Rough figures, taken from calculations and perturbed at random

{"compound": "wurtzite AlN", "space_group": "P63mc, hexagonal", "system": "Si–Zn complex (SiAl–ZnAl)", "method": "approximate HSE06", "remark": "at or just beyond a band edge in HSE06", "trap level Et − Ev (0/-2) [eV]": 6.01}
{"compound": "wurtzite GaN", "system": "O–F complex (O_N–F_i)", "method": "approximate HSE06", "remark": "F_i can rearrange into a lower defect", "pairing energy for n-type limit, EF = Ec (positive means attraction) [eV]": 0.57}
{"compound": "4H-SiC", "space_group": "P63mc", "system": "F on C's site next to Ti on Si's site", "method": "approximate HSE06", "pairing energy for neutral pair from neutral constituents (positive means attraction) [eV]": 2.07}
{"compound": "zircon-type HfSiO4", "system": "interstitial P (P_i) diffusion, charge state -1", "method": "approximate HSE06", "migration energy along [0 0 1] [eV]": 1.24}
{"compound": "monoclinic HfO2", "space_group": "P21/c, monoclinic", "system": "Si–W complex (SiHf–WHf)", "method": "approximate HSE06", "trap level Et − Ev (+3/+2) [eV]": 0.83}
{"compound": "rutile SnO2", "system": "O-vacancy-assisted migration of O-site Cl, charge state +1", "method": "approximate r2SCAN", "remark": "The lowest form has the vacancy as far from the guest as the definition allows, so they may repel, and be kept together only by the definition", "migration energy along [0 0 1] [eV]": 3.69}
{"compound": "corundum Al2O3", "system": "interstitial Co (Co_i) diffusion, charge state +1, unpaired electrons: 2", "method": "approximate HSE06", "(0 0 1) in-plane migration barrier [eV]": 2.87}
{"compound": "InGaZnO4", "space_group": "P2/m, monoclinic", "system": "Al–vacancy complex (AlZn–VZn), chemically ordered alloy", "method": "approximate HSE06", "pairing energy for Al_Zn^{•} + Va_Zn′′ -> (Al_Zn-Va_Zn)′ (positive means attraction) [eV]": 0.66}
{"compound": "zinc-blende InP", "space_group": "F-43m", "system": "N on P's site next to N on P's site", "method": "approximate HSE06", "pairing energy for neutral pair from neutral constituents (positive means attraction) [eV]": -0.22}
{"compound": "monoclinic ZrO2", "system": "Ti–Y complex (TiZr–YZr)", "method": "approximate HSE06", "trap level Et − Ev (-1/-2) [eV]": 4.07}
{"compound": "diamond cubic Si", "space_group": "Fd-3m", "system": "Sb on Si's site next to interstitial F", "method": "approximate HSE06", "pairing energy for EF = Ev + Eg/2 (positive means attraction) [eV]": 0.27}
{"compound": "BN", "space_group": "F-43m", "system": "Mg on B's site next to Mg on B's site", "method": "approximate HSE06", "trap level Et − Ev (0/-1) [eV]": 0.39}
{"compound": "Ga2O3", "space_group": "C2/m", "system": "Ge migration by the interstitial mechanism, β-phase, charge +2", "method": "approximate r2SCAN", "migration energy along [0 1 0] [eV]": 1}
{"compound": "α-quartz SiO2", "space_group": "P3221, trigonal", "system": "Hf–F complex (Hf_Si–F_i)", "method": "approximate HSE06", "remark": "the host may rearrange around Hf_Si–F_i(0); Hf_Si–F_i can rearrange into a lower defect; F_i can rearrange into a lower defect", "pairing energy for Hf_Si^{×} + F_i^{×} -> (Hf_Si-F_i)^{×} (positive means attraction) [eV]": 0.76}
{"compound": "hexagonal La2O3", "space_group": "P-3m1, trigonal", "system": "Si–vacancy complex (SiLa–VO)", "method": "approximate HSE06", "trap level Et − Ev (+2/+1) [eV]": 4.17}
{"compound": "HfZrO4", "space_group": "Pc, monoclinic", "system": "N–W complex (NO–WHf), chemically ordered alloy", "method": "approximate HSE06", "remark": "some electrons of N_O–W_Hf(-5) may be the host's own; N_O–W_Hf(-5) may not be converged; some electrons of W_Hf(-4) may be the host's own; a level of N_O–W_Hf may be missing", "pairing energy for N_O′ + W_Hf′′′′ -> (N_O-W_Hf)′′′′′ (positive means attraction) [eV]": -0.27}
{"compound": "bixbyite In2O3", "system": "Mg–vacancy complex (MgIn–VO)", "method": "approximate HSE06", "pairing energy for Mg_In^{×} + Va_O^{••} -> (Mg_In-Va_O)^{••} (positive means attraction) [eV]": 0.61}
{"compound": "cubic Y2O3", "space_group": "Ia-3", "system": "Al on Y's site next to a vacancy of O", "method": "approximate HSE06", "trap level Et − Ev (-1/-2) [eV]": 5.52}
{"compound": "tetragonal SrTiO3", "space_group": "I4/mcm", "system": "Nb on Ti's site next to interstitial H", "method": "approximate HSE06", "remark": "sensitive to the host's soft mode; the perfect host can distort, which the reference lacks", "pairing energy for Nb_Ti^{•} + H_i^{•} -> (Nb_Ti-H_i)^{••} (positive means attraction) [eV]": -1.03}